Approximate values from a learned model for materials that may not exist (not first-principles results):

We ran ML-r2SCAN+rVV10 on Mg2I3Br (C2/m) and found that its hole mass is 1.35 m₀.
We ran ML-r2SCAN+rVV10 on monoclinic potassium hydrosulfide (P2$_1$/m) and found that its hole mass is 1.78 m₀.
We ran ML-r2SCAN+rVV10 on Fr6CdAuBr7 (C2/m) and found that its hole mass is 6.4 m₀.
We ran ML-r²SCAN on PbCu2SiTe4 (P3221) and found that its hole mass is 0.55 m₀.
When Cs2KPaS4 (P2/m) is calculated with ML-r2SCAN+rVV10, the hole mass is 1.41 m₀.
When monoclinic C$_2$H$_8$Cl$_2$As$_4$NiS$_2$ (Cc) is calculated with ML-r2SCAN+rVV10, the hole mass is 4.9 m₀.
When monoclinic Pb$_3$Bi$_2$Te$_6$ (C2/m) is calculated with ML-r²SCAN, the hole mass is 0.249 m₀.
When MgCd2S3 (Cmc21) is calculated with ML-r²SCAN, the hole mass is 1.44 m₀.
We ran ML-r2SCAN+rVV10 on tetragonal Tl$_3$BiCl$_6$ (P4$_2$/m) and found that its hole mass is 1.20 m₀.
We ran ML-r2SCAN+rVV10 on hexagonal Zr$_2$P$_2$O$_7$ (P6$_1$) and found that its hole mass is 1.97 m₀.
We ran ML-r²SCAN on Na2NbBiPtSe2O10 (Cc) and found that its hole mass is 5.6 m₀.
When monoclinic Ba$_2$CaIn$_2$P$_4$ (C2/m) is calculated with ML-r2SCAN+rVV10, the hole mass is 0.67 m₀.
We ran ML-r2SCAN+rVV10 on orthorhombic LaTmP$_2$S$_2$ (Pnma) and found that its hole mass is 0.77 m₀.
We ran ML-r2SCAN+rVV10 on orthorhombic C$_{20}$H$_{30}$Br$_2$Th (Fmm2) and found that its hole mass is 6.0 m₀.
We ran ML-r2SCAN+rVV10 on triclinic C$_6$H$_{12}$Ag$_2$O$_{12}$S$_2$ (P$\bar{1}$) and found that its hole mass is 7.5 m₀.
We ran ML-r2SCAN+rVV10 on MnC6N2H4Br2 (P2_1, monoclinic) and found that its hole mass is 6.4 m₀.
We ran ML-r²SCAN on rhombohedral ZnNi$_3$Ge$_7$Ru$_2$O$_{20}$ (R3m) and found that its hole mass is 10.5 m₀.
When orthorhombic AuPClF$_3$ (Pnma) (carriers: holes) is calculated with ML-HSE06 with spin-orbit coupling where it matters, averaged at 300 K, the avg. m$_h$* at the HSE06 level is 1.18 m₀.
When hexagonal Ta$_3$SeI$_4$Br$_3$ (P6$_3$mc) is calculated with ML-r2SCAN+rVV10, the hole mass is 8.0 m₀.
We ran ML-r²SCAN on Cs2EuP4O12 (Pnma) and found that its hole mass is 48 m₀.
When tetragonal SrMgTe$_2$P$_4$ (I$\bar{4}$) is calculated with ML-r²SCAN, the hole mass is 0.81 m₀.
We ran ML-r2SCAN+rVV10 on monoclinic Y$_2$OTe$_2$ (C2/m) and found that its hole mass is 0.51 m₀.
When MnTeO4 (P21/c) is calculated with ML-r2SCAN+U, the hole mass is 5.4 m₀.
We ran ML-r²SCAN on trigonal Ho$_4$Te$_3$S$_4$ (P31c) and found that its hole mass is 0.69 m₀.